According to ML-DFT-HSE06, amorphous Ga63Sc32Ti5 oxide (remark: a learned potential made the glass) has a predicted bandgap with tail states of 4.51 eV. At the ML-DFT-HSE06 level, Si0.94Al0.06O1.177N0.529 glass (remark: a learned potential made the glass) shows a predicted bandgap with tail states of 4.79 eV. At the ML-DFT-HSE06 level, 29.5Al2O3-48.5SiO2-22Sc2O3 glass (mol%) (remark: a learned potential made the glass) shows a predicted bandgap with tail states of 5.53 eV. At the ML-DFT-r2SCAN level, 40Al2O3-31Ta2O5-29Sc2O3 glass (mol%) (remark: a learned potential made the glass) shows a predicted bandgap with tail states of 3.92 eV. According to ML-DFT-r2SCAN, 61Al2O3-21Ga2O3-18Y2O3 glass (mol%) (remark: a learned potential made the glass) has a predicted bandgap with tail states of 3.93 eV. According to ML-r2SCAN+D3, amorphous As32S56Te12 (remark: a learned potential made the glass) has a predicted E_g (without band tails) of 1.70 eV. According to ML-DFT-HSE06, 45.6Ta2O5-30.1Al2O3-18.4La2O3-5.8SiO2 glass (mol%) (remark: a learned potential made the glass) has a predicted bandgap with tail states of 5.06 eV. At the ML-DFT-r2SCAN level, Si0.56Sr0.27La0.17O0.964N0.454 glass (remark: a learned potential made the glass) shows a predicted bandgap with tail states of 3.18 eV. According to ML-DFT-HSE06, 66.7MgO-21.2Sc2O3-12.1SiO2 glass (mol%) (remark: a learned potential made the glass) has a predicted bandgap with tail states of 4.96 eV. According to ML-DFT-HSE06, 50.4Y2O3-42.5SiO2-7.1La2O3 glass (mol%) (remark: a learned potential made the glass) has a predicted bandgap with tail states of 5.35 eV. According to ML-DFT-HSE06, Ga13Si12Se75 glass (remark: a learned potential made the glass) has a predicted E_g (without band tails) of 2.15 eV. At the ML-DFT-r2SCAN level, amorphous Si84Al16 oxynitride with 24% N (remark: a learned potential made the glass) shows a predicted bandgap with tail states of 4.00 eV. According to ML-DFT-HSE06, Ge21Sb13Si14Se16Te36 glass (remark: a learned potential made the glass) has a predicted E_g (without band tails) of 1.53 eV. According to ML-DFT-HSE06, 61.9SiO2-36.5MgO-1.5Y2O3 glass (mol%) (remark: a learned potential made the glass) has a predicted bandgap with tail states of 5.52 eV. According to ML-DFT-HSE06, Y0.37Ti0.35Si0.28O1.435N0.253 glass (remark: a learned potential made the glass) has a predicted bandgap with tail states of 3.71 eV. At the ML-DFT-HSE06 level, 69.4SiO2-8.1Ta2O5-7.5Sc2O3-15TiO2 glass (mol%) (remark: a learned potential made the glass) shows a predicted bandgap with tail states of 4.74 eV. At the ML-DFT-HSE06 level, Te17Se83 glass (remark: a learned potential made the glass) shows a predicted E_g (without band tails) of 1.80 eV. At the ML-DFT-HSE06 level, amorphous Ti64Se29La7 oxynitride with 8% N (remark: a learned potential made the glass) shows a predicted bandgap with tail states of 3.42 eV. According to ML-DFT-HSE06, Si0.78Al0.22O1.646N0.163 glass (remark: a learned potential made the glass) has a predicted bandgap with tail states of 5.30 eV. At the ML-r2SCAN+D3 level, Se11Te89 glass (remark: a learned potential made the glass) shows a predicted E_g (without band tails) of 0.85 eV. At the ML-DFT-HSE06 level, 74SiO2-26SrO glass (mol%) (remark: a learned potential made the glass) shows a predicted bandgap with tail states of 5.40 eV. At the ML-DFT-HSE06 level, Si0.77Al0.23O1.616N0.18 glass (remark: a learned potential made the glass) shows a predicted bandgap with tail states of 5.25 eV. At the ML-DFT-HSE06 level, Si15As12S73 glass (remark: a learned potential made the glass) shows a predicted E_g (without band tails) of 3.24 eV. At the ML-DFT-HSE06 level, amorphous Ge25As8Se52S15 (remark: a learned potential made the glass) shows a predicted E_g (without band tails) of 2.43 eV. At the ML-DFT-HSE06 level, Sb16As18S41Ga25 glass (remark: a learned potential made the glass) shows a predicted E_g (without band tails) of 2.04 eV. According to ML-DFT-r2SCAN, 37.9Y2O3-37.2SiO2-24.8SrO glass (mol%) (remark: a learned potential made the glass) has a predicted bandgap with tail states of 4.23 eV. According to ML-DFT-HSE06, As8O57Se35 glass (remark: a learned potential made the glass) has a predicted E_g (without band tails) of 3.31 eV. At the ML-DFT-r2SCAN level, amorphous Si61Ti26La13 oxide (remark: a learned potential made the glass) shows a predicted bandgap with tail states of 3.35 eV. According to ML-DFT-r2SCAN, amorphous Ge78Y22 oxynitride with 34% N (remark: a learned potential made the glass) has a predicted bandgap with tail states of 2.87 eV. According to ML-DFT-HSE06, 34.4Sc2O3-25.6Ta2O5-25.6CaO-14.4SiO2 glass (mol%) (remark: a learned potential made the glass) has a predicted bandgap with tail states of 5.05 eV. According to ML-DFT-HSE06, Al7Ge10Sb15Te26S42 glass (remark: a learned potential made the glass) has a predicted E_g (without band tails) of 1.88 eV. At the ML-r2SCAN+D3 level, Sb18As14Se68 glass (remark: a learned potential made the glass) shows a predicted E_g (without band tails) of 1.28 eV.